| Formula | Space group | Case | Functional | Remark | Result |
|---|---|---|---|---|---|
| largely disordered Ta₃Cd on amorphous Al₂O₃ | - | - | ML-r²SCAN | a learned potential made the glass; this method failed a lab check | effective work function 3.84 eV |
| PtPd₂Ag₄Cu₆Co₁₈ | P4/mmm | - | ML-r²SCAN | - | plasma frequency 5.40 eV |
| CoTi₃Li₆H₂₄F₂ | P2₁ | - | ML-HSE06 | - | electronic permittivity 3.78 |
| CuAu(101)/Zr-terminated orthorhombic perovskite-structured CaZrO₃(010) interface | - | - | ML-r2SCAN+rVV10 | this method failed a lab check | work of separation 1.13 J/m² |
| Ti₃Sc₂Ge₃ | P6₃/mcm | (101̄0) surface | ML-r²SCAN | - | work function 4.34 eV |
| Ga₅CsS₈ | C2/m | - | ML-r²SCAN | - | shear modulus 21.5 GPa |
| TiMn₃N₃ | Pm3̄m | - | ML-r²SCAN | - | formation energy -0.89 eV/atom |
| HfZnBi₆As₂Pt₂O₂₁ | C2 | - | ML-HSE06 | - | predicted band gap 2.83 eV |
| CdSnAs₂(110) on top of Mg₃Sb₂(0001) | - | - | ML-r2SCAN+rVV10 with HSE06 band edges | - | valence offset (film less substrate) -0.30 eV |
| GaAs | F4̄3m | O-on-As substitution, growth conditions most conducive to defect formation | ML-r2SCAN with HSE06 band edges | further charges may be stable | formation energy with Fermi level in mid gap 2.48 eV |
| AlAs0.125P0.875/GaAs on InP(001) | - | - | ML-HSE06 + SOC | this method failed a lab check | hole barrier from the first layer into the second -0.75 eV |
| Si₁₋ₓGeₓ (x = 0.71875)–Si₁₋ₓGeₓ (x = 0.03125) heterointerface, pseudomorphic on Ge(001) | - | - | ML-HSE06 + SOC | this method failed a lab check | hole barrier from the first layer into the second 0.33 eV |
| RuMgGdB₆ | P2/m | - | ML-r²SCAN | - | resistivity at 300 K 38.6 μΩ cm |
| amorphous AlTeYON (20.7 at.% Al, 15.6 at.% Te, 3.6 at.% Y, 45.1 at.% O and 15 at.% N) | - | - | ML-r²SCAN | a learned potential made the glass | formation energy -2.06 eV/atom |
| Nb₅HfC₄ | C2/m | - | ML-PBEsol | - | formation energy -0.61 eV/atom |
| InₓGa₁₋ₓAs (x = 0.4375)–MgS heterointerface, pseudomorphic on In₀.₅₆₂₅Al₀.₄₃₇₅P(001) | - | - | ML-HSE06 + SOC | this method failed a lab check | electron barrier from the first layer into the second 0.98 eV |